ML estimates for possibly hypothetical materials (not calculations):

Calculations on Ba3TaP3O (Pnma) with ML-r2SCAN+rVV10 yield an effective mass (holes) of 1.23 mₑ. With ML-r2SCAN+rVV10, we obtain for C₂₀H₁₀Cl₂Nb₂O₂ (P1̄, triclinic) an effective mass (holes) of 9.9 mₑ. With ML-r²SCAN, we obtain for Sc₂Te₄Zn (Fd3̄m, cubic) an effective mass (holes) of 0.48 mₑ. With ML-r²SCAN, we obtain for OS₃Si₂ (C2, monoclinic) an effective mass (holes) of 1.86 mₑ. With ML-r²SCAN, we obtain for Au₃Ni₄O₁₂Pu₂Rb₃ (C2/m, monoclinic) an effective mass (holes) of 3.4 mₑ. With ML-r²SCAN, we obtain for AlO₅PaSr (C2/c, monoclinic) an effective mass (holes) of 2.13 mₑ. With ML-r2SCAN+U, we obtain for F₁₇Mg₈O₇Zn₄ (Pm, monoclinic) an effective mass (holes) of 11.1 mₑ. Calculations on Rb2Rh(IO3)6 (P-1) with ML-r²SCAN yield an effective mass (holes) of 15.2 mₑ. With ML-r2SCAN+rVV10, we obtain for CuInTe4Cl4 (P1) an effective mass (holes) of 2.11 mₑ. Calculations on Zn2SeO (Immm) with ML-r2SCAN, without spin-orbit coupling, averaged at 300 K, over all directions yield an average effective mass of holes of 0.59 mₑ. Calculations on AgSbFeO4 (C2/m) with ML-r2SCAN+U yield an effective mass (holes) of 9.4 mₑ. Calculations on AgCaTe₃Y (Pnma, orthorhombic) with ML-HSE06 with spin-orbit coupling where it matters, averaged at 300 K, over all directions yield a HSE06 mean hole effective mass mh* of 0.46 mₑ.